Ir₅Cu₂B₂P (#127) by ML-r²SCAN => lowest bulk plasmon energy 23.5 eV